In2Na2Sr4Nb2O13 (space group C2/c) by ML-r2SCAN meta-GGA → net magnetic moment μ 0.000 Bohr magnetons per atom